| compound | symmetry | case | theory | remark | transition level above valence band (0/-1) [eV] |
|---|---|---|---|---|---|
| Cu2ZnSiS4 | Pmn21 | Al on Si's site | ML-r2SCAN with HSE06 band edges | further charges may be stable | 0.14 |
| strontium indium sulfide (SrIn2S4) | I-42m, #121 | missing S atom (v(S)) | ML-HSE06 | further charges may be stable | 2.69 |
| Ba3SbN | P63/mmc, #194 | N self-interstitial (N(i)) | ML-HSE06 | further charges may be stable | 0.88 |
| BaAgSeF | P4/nmm, #129 | substitutional K on the Ba site (K(Ba)) | ML-HSE06 | further charges may be stable | 0.03 |
| Ca2CuF8 | C2/m, #12 | Cu-on-F antisite (Cu(F)) | ML-HSE06 | further charges may be stable | 2.79 |
| Ti2Ir2BiAs | Pm | O on As's site | ML-HSE06 | further charges may be stable | 0.30 |
| Cu2ZnSiSeS3 | Cm, #8 | missing Cu atom (v(Cu)) | ML-HSE06 | further charges may be stable | 0.11 |
| InP | F-43m | C on P's site | ML-r2SCAN with HSE06 band edges | further charges may be stable | 0.05 |
| pectolite (NaCa2Si3O8(OH)) | - | substitutional Mg on the O site (Mg(O)) | ML-DD-RSH-CAM | further charges may be stable | 7.12 |
| SrY2Ge2O8 | P21/c, #14 | substitutional Nb on the Ge site (Nb(Ge)) | ML-r2SCAN with HSE06 band edges | further charges may be stable | 5.01 |
| magnesium silicon nitride (MgSiN2) | Pna21, #33 | missing N atom (v(N)) | ML-r2SCAN with HSE06 band edges | further charges may be stable | 4.24 |
| indium monotelluride (InTe) | P63/mmc, #194 | missing Te atom (v(Te)) | ML-DD-RSH-CAM | further charges may be stable | 0.79 |
| Sc2OS2 | Immm, #71 | O self-interstitial (O(i)) | ML-r2SCAN with HSE06 band edges | further charges may be stable | 1.55 |
| Ag2Ga2TeSe3 | C2 | Sb on Te's site | ML-r2SCAN+rVV10 with HSE06 band edges | further charges may be stable | 0.63 |
| P5N5Br10 | P-1, #2 | substitutional Ge on the N site (Ge(N)) | ML-r2SCAN with HSE06 band edges | further charges may be stable | 2.45 |
| BaZnAsF | P4/nmm, #129 | Zn-on-Ba antisite (Zn(Ba)) | ML-r2SCAN with HSE06 band edges | further charges may be stable | 0.77 |